Estimated by a model fitted to DFT

| Compound | Symmetry | Case | Method | Result |
|---|---|---|---|---|
| rutile TiO2 | P4_2/mnm, #136 | (Cu_Ti + Si_O) complex | estimated hybrid DFT (HSE06) | E_bind (> 0 is attractive) for Cu_Ti^-2 + Si_O^+6 ⇌ (Cu_Ti–Si_O)^+4 1.96 eV |
| monoclinic HfO2 | P21/c | Ta on Hf's site next to interstitial Fe | ML-hybrid DFT (HSE06) | E_bind (> 0 is attractive) for neutral defects 0.34 eV |
| c-Si | - | (Co_i + Na_i) complex | ML-hybrid DFT (HSE06) | E_bind (> 0 is attractive) for Co_i^+1 + Na_i^+1 ⇌ (Co_i–Na_i)^+2 -0.28 eV |
| zinc-blende GaAs | F-43m | Ca on Ga's site next to interstitial H | ML-hybrid DFT (HSE06) | E_bind (> 0 is attractive) for Ca_Ga^-1 + H_i^+1 ⇌ (Ca_Ga–H_i)^0 0.79 eV |